| Formula | Space group | Method | sub-bandgap reflectance |
|---|---|---|---|
| AgGa(TeO4)2 | C2/m | ML-HSE06 | 0.102 |